# Estimates from a network trained on simulations (not first-principles results)

ML-DFT (r2SCAN) run on Ra9Ag3Bi2Sb3O21 (P1) finished: hole mass = 1.4 m_e
ML-r2SCAN+rVV10 run on calcium mercury antimonide Ca2HgSb2 (Cmc2_1, no. 36) finished: hole mass = 0.29 m_e
ML-r2SCAN+U run on Sr2PbHfO6 (P21/c) finished: hole mass = 3.1 m_e
ML-DFT (r2SCAN) run on cadmium aluminum tantalum oxide Cd2AlTaO6 (R3, no. 146) finished: hole mass = 2.6 m_e
ML-r2SCAN+rVV10 run on potassium thallium lithium chloride KTl2LiCl4 (P2/m, no. 10) finished: hole mass = 1.0 m_e
ML-DFT (r2SCAN) run on LiBaInF6 (P-31c) finished: hole mass = 13 m_e
ML-DFT (r2SCAN) run on Ni3SO6 (P2_1/c, no. 14) finished: hole mass = 6 m_e
ML-DFT (r2SCAN) run on PbLa10S16 (P-4) finished: hole mass = 1.8 m_e
ML-DFT (r2SCAN) run on LiAl(SO4)2 (P1) finished: hole mass = 6 m_e
ML-r2SCAN+rVV10 run on Li4Cd9Te5O23 (P6_3mc, no. 186) finished: hole mass = 6 m_e
ML-DFT (r2SCAN) run on ThSi3N (P-3m1, no. 164) finished: hole mass = 0.4 m_e
ML-DFT (r2SCAN) run on sodium barium molybdenum nitride NaBa4Mo2N7 (P2/c, no. 13) finished: hole mass = 5 m_e
ML-r2SCAN+U run on NaCaMnO4 (Cmcm) finished: hole mass = 4 m_e
ML-r2SCAN+U run on indium titanium molybdenum oxide InTiMoO6 (R3, no. 146) finished: hole mass = 6 m_e
ML-DFT (r2SCAN) run on Na3Lu4YAg2O10 (P-3m1, no. 164) finished: hole mass = 2.7 m_e
ML-DFT (r2SCAN) run on K4SnO3 (Pbca) finished: hole mass = 5 m_e
ML-r2SCAN+rVV10 run on Sn2(OH)2Si6·5H2O (C2/c, no. 15) finished: hole mass = 3.1 m_e
ML-DFT (r2SCAN) run on AgAuBr3Cl3 (R-3, no. 148) finished: hole mass = 1.9 m_e
ML-r2SCAN+rVV10 run on BaLaCuN2S (Cmcm, no. 63) finished: hole mass = 1.1 m_e
ML-r2SCAN+rVV10 run on NaCaAuS2 (P21) finished: hole mass = 1.3 m_e
ML-r2SCAN+U run on ZnCr2CoS4O13 (P63/mmc) finished: hole mass = 7 m_e
ML-r2SCAN+rVV10 run on Ca3Se2S (P-3m1, no. 164) finished: hole mass = 0.8 m_e
ML-r2SCAN+U run on SrPtTeO6 (I-42m, no. 121) finished: hole mass = 4 m_e
ML-r2SCAN+rVV10 run on strontium aluminum phosphide Sr3Al2P4 (C2/c, no. 15) finished: hole mass = 0.5 m_e
ML-r2SCAN+rVV10 run on C8H11Cl2CuN2 (P-1, no. 2) finished: hole mass = 18 m_e
ML-r2SCAN+rVV10 run on C3H6ClP3 (P2_1/c, no. 14) finished: hole mass = 5 m_e
ML-r2SCAN+rVV10 run on Cs6Rb3AlB2P6 (I-4m2) finished: hole mass = 2.4 m_e
ML-r2SCAN+rVV10 run on Ag14Hg2Te3S6 (P-1, no. 2) finished: hole mass = 0.8 m_e
ML-HSE06 with spin-orbit coupling where it matters, averaged at 300 K, over all directions run on RuS2 (Pa-3) finished: mean hole mass in HSE06 = 1.8 mₑ
ML-r2SCAN+rVV10 run on Na4InSe6S (Pnma, no. 62) finished: hole mass = 2.8 m_e
ML-DFT (r2SCAN) run on Ba2(OH)2IF (P3m1, no. 156) finished: hole mass = 2.0 m_e
ML-r2SCAN+rVV10 run on C2H2BrN3 (Pbca, no. 61) finished: hole mass = 6 m_e